Estimates, from a fitted model

ML-estimated bulk modulus B [GPa]
KPrS₁.₆Te₀.₄: 39.0
Tm(Fe2Ga)2: 126
Ga₀.₉₇Y₀.₀₃CuS₂: 90
Hf0.36Zr0.64Fe2: 152
PbCaO₂ (space group R-3m, #166): 77
Zn₀.₈Fe₀.₂Se: 60
O₃PPr: 103
GaHo4 (space group P63/mmc): 51
Nb₃Ga₀.₆₅Sn₀.₃₅: 178
GaHf₂N (space group P6₃/mmc, #194): 194
VSbPd: 109
ReSrH₉: 26.5
BaZnC₂O₆: 68
VTaW: 243
Tb₃Mn₀.₀₈Re₀.₉₂B₇: 182
BeCs₇Sb₃: 13.9
YGe₂Pt (space group Cmcm, #63): 121
BaN: 32.2
SnHf₃C: 154
NaAg₃Rh₂O₆: 110
Co₀.₃Mn₀.₇: 128
PrCdO3: 133
Bi₀.₈Te₃Tl₁.₂: 29.5
CsC3 (space group I4/mcm): 21.0
LiSe₀.₁V₀.₉Si₂O₆: 114
YH18CN6ClO3: 21.5
NdSAs: 87